Within ML-r²SCAN, tetragonal MgCo₃SnPt₉Rh₂ in I4/mmm is found to have a VLT (10 nm film) of 16.9 %.
Within ML-r²SCAN, tetragonal Mn₂Pt₉Cu in P4/mmm is found to have a density of electronic states at ε_F of 0.78 per eV per atom.
rhombohedral Rb₃Li₃MgCl₈ in R3̄m was studied in ML-r2SCAN+rVV10, where its valence-band hole effective mass within the ab plane equals 3.5 m_e.
Within ML-r²SCAN, cubic NiAgAuZn in F4̄3m is found to have an elastic constant C11 of 152 GPa.
monoclinic Nd₃Cu₃Al in C2/m was studied in ML-r²SCAN, where its density of electronic states at ε_F equals 0.83 per eV per atom.
tetragonal Hf(P₂S₆)₂ in I4₁/a was studied in ML-r²SCAN, where its elastic constant C33 equals 69 GPa.
Within ML-HSE06, tetragonal LiHgS in I4/mmm is found to have an estimated min. direct gap of 2.50 eV.
Within ML-HSE06 with spin–orbit coupling, the GaAs₀.₅Sb₀.₅/GaAs₀.₈₁₂₅P₀.₁₈₇₅ interface on a (001) GaAs substrate is found to have an estimated energy gap of GaAs₀.₅Sb₀.₅ of 0.84 eV.